Machine-learning estimates, not calculations

Within surrogate r2SCAN+rVV10, Pm-3m PrHg(110) on I-42d ZnGeAs2(110) (remark: this method failed a lab check: work of separation) is found to have an ideal work of separation (W_sep) of 1.83 J/m^2. Within surrogate r2SCAN+rVV10, CuInTe2(103)/Ar(111) is found to have an ideal work of separation (W_sep) of 0.14 J/m^2. Na(110) on SiC(110) (zinc blende structure) was studied in surrogate r2SCAN+rVV10 (remark: this method failed its lab check), where its separation work equals 1.17 J/m^2. Within surrogate r2SCAN+rVV10, I41md NbAs(101) on Pnma PbBr2(001) (remark: this method failed a lab check: work of separation) is found to have an ideal work of separation (W_sep) of 1.02 J/m^2. Pm-3m ZrRh3(111) on P-3m1 TiTe2(0001) was studied in surrogate r2SCAN+rVV10, where its ideal work of separation (W_sep) equals 1.91 J/m^2. Within surrogate r2SCAN+rVV10, P4/nmm ZrSiS(001) on I4/mcm Fe2B(001) is found to have an ideal work of separation (W_sep) of 2.26 J/m^2. Within surrogate r2SCAN+rVV10, Au(100)/CuAl(001) is found to have an ideal work of separation (W_sep) of 3.14 J/m^2. Within surrogate r2SCAN+rVV10, Ta5Ge3(110)/HoHg(111) is found to have an ideal work of separation (W_sep) of 3.08 J/m^2. Bi(0001)/K(100) was studied in surrogate r2SCAN+rVV10, where its ideal work of separation (W_sep) equals 0.6 J/m^2. Pt3Sn(111) on B-ended TiB2(0001) (aluminium diboride structure) was studied in surrogate r2SCAN+rVV10 (remark: this method has passed no lab check, and failed one on pairs that react), where its separation work equals 3.39 J/m^2. the TiN(001)/B-terminated ScB2(11−21) interface was studied in surrogate r2SCAN+rVV10 (remark: this method has passed no lab check, and failed one on pairs that react), where its separation work equals 2.02 J/m^2. LaMg3(100)/HfRu(100) was studied in surrogate r2SCAN+rVV10, where its ideal work of separation (W_sep) equals 4.03 J/m^2. Within surrogate r2SCAN+rVV10, Ru(10-11)/CuGaSe2(103) (remark: this method failed a lab check: work of separation) is found to have an ideal work of separation (W_sep) of 3.06 J/m^2. ScPt(110)/SrPd2(111) was studied in surrogate r2SCAN+rVV10, where its ideal work of separation (W_sep) equals 2.22 J/m^2. Within surrogate r2SCAN+rVV10, Ru2B3(10-10)/body-centered cubic W(110) is found to have an ideal work of separation (W_sep) of 5.4 J/m^2. Within surrogate r2SCAN+rVV10, Ti4O5(100)/KSnAs(10-10) (remark: this method failed a lab check: work of separation) is found to have an ideal work of separation (W_sep) of 0.98 J/m^2. YB6(110)/CuAu(110) was studied in surrogate r2SCAN+rVV10, where its ideal work of separation (W_sep) equals 2.47 J/m^2. Sn(100)/Nb21S8(100) was studied in surrogate r2SCAN+rVV10, where its ideal work of separation (W_sep) equals 2.18 J/m^2. VRh3(111)/BaAgP(0001) was studied in surrogate r2SCAN+rVV10 (remark: this method failed a lab check: work of separation), where its ideal work of separation (W_sep) equals 1.03 J/m^2. Within surrogate r2SCAN+rVV10, Zn(0001)/V6Si5(110) is found to have an ideal work of separation (W_sep) of 2.5 J/m^2. Within surrogate r2SCAN+rVV10, Ar(111)/CdCl2(0001) is found to have an ideal work of separation (W_sep) of 0.14 J/m^2. Within surrogate r2SCAN+rVV10, Sr2NBr(0001)/KBr(110) is found to have an ideal work of separation (W_sep) of 0.47 J/m^2. Within surrogate r2SCAN+rVV10, ScAuSn(110)/LuNiSb(110) is found to have an ideal work of separation (W_sep) of 3.31 J/m^2. Within surrogate r2SCAN+rVV10, MgAu(110)/Pd16S7(110) is found to have an ideal work of separation (W_sep) of 2.46 J/m^2.